None of the values below was calculated or measured; each is a machine-learned estimate of what the named method would yield. Some random noise has been added.

For NiAl(110)/HfSi2(101) with manganese at a coverage of 0.58 ML between film and substrate (remark: not checked against measurements), ML-DFT-r2SCAN gives the work of separation (relaxed, with the impurity staying on whichever surface gives the lower energy) as about 3.06 J m⁻².
The relaxed work of adhesion for the Ir(111)/OsB2(210) stack with sulfur impurities at 7.5e14 cm⁻² between the layers (remark: this method has passed no lab check, and failed one on pairs that react), according to ML-r2SCAN+rVV10, is about 1.34 J m⁻².
For a system consisting of the manganese interstitial trapped by the vacancy-dopant cluster SnV in silicon-I (remark: all defects neutral), the ML-DFT-HSE06 interstitial-to-cluster binding energy is 2.2 eV.
This section concerns a Nb-on-Ga substitution adjacent to a S-on-O substitution in monoclinic Ga2O3, whose binding energy of the complex (energy cost of separating the pair) for neutral pair from neutral constituents in ML-DFT-HSE06 is -0.9 eV.
In the ML-DFT-r2SCAN description of an interface holding nitrogen at a coverage of 0.38 ML between Os(0001) and corundum-structured Al2O3(0001) (remark: not checked against measurements), the relaxed work of separation (impurity left on the energetically preferred surface) is 0.8 J m⁻².
In the ML-DFT-HSE06 description of the (Ag_i + Zn_Si) complex in zircon-type HfSiO4, the complex binding energy (neutral pair from neutral constituents, energy released on pairing) is 6.4 eV.
With exchange and correlation described by ML-DFT-r2SCAN, the interface segregation energy (referenced to the dopant inside the semiconductor, negative if the best interface site attracts it) for the copper interstitial at the interface between NiSb and SiGe(001) (remark: an idealized interface) is -1.8 eV.
Going by ML-DFT-r2SCAN, the relaxed separation energy per unit area for Rh(111) in contact with rutile-structured TiO2(101) across an interface containing an amount of chlorine equivalent to 0.20 ML (remark: not checked against measurements) should be about 0.1 J m⁻².
The ML-DFT-r2SCAN relaxed work of separation (cost per unit area of detaching the film, with the impurity on the more favourable face) for the Cd(0001)/BaWO4(001) interface with oxygen at an areal density of 2.4 nm^-2 (remark: not checked against measurements) is about 0.4 J m⁻².
Applied to Fe_i-Au_Zr in hafnium zirconate (HfZrO4) (Pc, an ordered alloy), ML-DFT-HSE06 gives the complex binding energy (energy released on pairing) for neutral defects as 4.57 eV.
Question: For lithium at an interstitial site at the interface that Si(110) forms with Ta (bcc) (remark: an idealized interface), what is the interface segregation energy in ML-DFT-r2SCAN? Answer: -0.2 eV.
For the Zr_i defect at the junction of Li (bcc) and Si(001) (remark: an idealized interface), the ML-DFT-r2SCAN interfacial dopant segregation energy is -0.6 eV.
We report the ML-DFT-HSE06 pair binding energy (neutral defects, energy cost of separating the pair) for a nickel atom occupying a zirconium lattice site adjacent to an interstitial iron atom in zircon (ZrSiO4) as 6.9 eV.
If ML-DFT-HSE06 is used for the Mn–Cu complex (Mn_{Mg}–Cu_{i}) in cubic magnesia (Fm-3m), the resulting complex binding energy (> 0 is attractive) for neutral defects is 1.8 eV.
For the relaxed interfacial work of separation of baddeleyite-structured HfO2(111) covered first with sulfur at an areal density of 9.2 nm^-2 and then with TiN(001) (remark: this method failed a lab check: a work of adhesion's change between two substrates), ML-r2SCAN+rVV10 yields 0.5 J m⁻².
Using ML-DFT-HSE06, we find that the binding energy (positive if they attract) (between neutral defects) for Ca on the Si site paired with O on the Ge site in zinc-blende Si0.5Ge0.5 (atomically ordered alloy) is about 3.8 eV.
